Surrogate-model predictions for possibly hypothetical materials (not calculations).

* Sc6AgZn5 in Cmmm, #65: ML-r2SCAN Drude plasma energy ħΩ_p 3.71 eV
* CaMg in Cmcm, #63, one calcium and one magnesium atom with their lattice sites swapped, charge: 0: ML-r2SCAN energy required to interchange two atoms on nearby lattice sites 0.61 eV
* La5Co19P12 in P-62m, neutral La vacancy, La-rich: ML-r2SCAN E_f 3.21 eV
* CrNi3As7Ru3 in Pnma, #62: ML-r2SCAN predicted VBM–CBM gap 0.00 eV
* NdYO3 in R3c, #161: ML-r2SCAN directionally averaged lattice thermal conductivity κ_l at 300 K for a monoisotopic composition (Peierls–Boltzmann equation, r2SCAN) 7.1 W/(m·K)
* P-3m1 HfTe2(0001) on Pmc21 AlInN2(100) [wurtzite (11-20)]: ML-r2SCAN+rVV10 with HSE06 band edges (remark: this method failed a lab check) E_c − E_F at the interface 1.66 eV
* Zn3Ge3Sb4As2 in I-42d, (110) surface, from the bulk band edges: ML-r2SCAN IP 4.68 eV
* La3Zr3RuSb2 in P-62m, #189: ML-r2SCAN+rVV10 incompressibility 78 GPa
* Li8PuS6 (0001) surface in R-3, #148: ML-r2SCAN surface formation energy 0.35 J m⁻²
* β-(AlxGa1−x)2O3 (x = 0.625)/β-(AlxGa1−x)2O3 (x = 0.25) interface, pseudomorphic on β-Al1.25In0.25Ga0.5O3(001): an ML model of a dielectric-dependent hybrid + SOC (remark: this method failed a lab check) E_c(β-Al0.5Ga1.5O3) - E_c(β-Al1.25Ga0.75O3) -0.76 eV
* a-As-Te-Ge (39 at.% Te and 21 at.% Ge, balance As): ML-r2SCAN+rVV10 (remark: a learned potential made the glass) ΔE_f 0.09 eV/atom
* Ir(100) contact to single-layer TiS3: ML-r2SCAN+rVV10 with HSE06 band edges (remark: this method failed a lab check) E_c − E_F at the interface 0.07 eV
* MgSe/In0.375Al0.625Sb on InAs(001): ML-HSE06 + SOC (remark: this method failed a lab check) E_c(In0.375Al0.625Sb) - E_c(MgSe) 0.22 eV
* TaN(110) contact to single-layer ZrS3: ML-r2SCAN+rVV10 with HSE06 band edges (remark: this method failed a lab check) E_c − E_F at the interface -0.07 eV
* ordered Hg0.5Zn0.5Se in P-4m2, #115: ML-r2SCAN+rVV10 (remark: without LO-TO splitting) highest Γ-point phonon frequency 203 cm-1
* C10H4O9Sr2 in C2, #5, interstitial Sr (Sr(i)) diffusion, ion charge: 2, path: the easiest: ML-r2SCAN on a learned potential's paths migration energy ΔE_m 1.57 eV
* Si0.65625Ge0.21875Sn0.125/Si1−xGex (x = 0.0625) interface, pseudomorphic on Si0.25Ge0.75(001): ML-HSE06 + SOC (remark: this method failed a lab check) E_v(Si0.65625Ge0.21875Sn0.125) - E_v(Si0.9375Ge0.0625) 0.24 eV
* CsCaAsS4 (10-1) surface in P2_1/m, #11: ML-r2SCAN+rVV10 surface formation energy 0.26 J m⁻²
* amorphous calcium silicon aluminum oxide (Si/(Ca+Si+Al) = 0.41, Al/(Ca+Si+Al) = 0.08): ML-r2SCAN+rVV10 (remark: a learned potential made the glass) Young's modulus (Y) 75 GPa
* As3O7F in Cmmm, (100) surface, from the bulk band edges: ML-HSE06 IP 9.70 eV
* FePt deposited on CdTe(001): ML-r2SCAN interfacial energy per unit area (γ_int) 1.41 J m⁻²
* Ti4MnZn4CdO14 in P-1, #2: ML-r2SCAN+U and HSE06 static k value 23.2
* MgSbAlGeAs4 in I-4, #82: ML-r2SCANh (remark: without LO-TO splitting) highest Γ-point phonon frequency 342 cm-1
* S-doped Al at 550 K: ML-r2SCAN ΔG_seg at grain boundaries -1.06 eV
* amorphous Mg43Al32La17Si8 oxide: an ML model of a learned potential mass density (ρ) 3.70 g/cc
* amorphous Si59Ti31Ta10 oxide: ML-r2SCAN (remark: a learned potential made the glass) formation energy E_f -2.94 eV/atom
* a-Ba-Hf-Fe (35 at.% Hf and 5 at.% Fe, balance Ba): ML-r2SCAN (remark: a learned potential made the glass) ΔE_f 0.12 eV/atom
* I41md TaP(103) on P-3m1 Hf2N2S(0001): ML-r2SCAN+rVV10 with HSE06 band edges (remark: this method failed a lab check) E_c − E_F at the interface 0.19 eV
* amorphous Sb24Ga5Te71: ML-r2SCAN+D3 (remark: a learned potential made the glass) predicted gap without tail states 0.89 eV
* Ti5Re4Zn in R-3m, #166: ML-r2SCAN Drude plasma energy ħΩ_p 4.33 eV
* MgB2Se4 in Cccm, Li on Mg's site: ML-HSE06 (remark: further charges may be stable) acceptor ionization energy (0/−) 0.16 eV
* Mg4TaNb3O14 in C2/c, #15: ML-r2SCAN+rVV10, without spin-orbit coupling, averaged at 300 K, over all directions average effective mass of holes 3.22 m_e